Machine-learning estimates, not calculations

ML-estimated r2SCAN gives iron hopping between interstitial positions in zinc-blende GaAs (q=0) a migration barrier of 0.55 eV.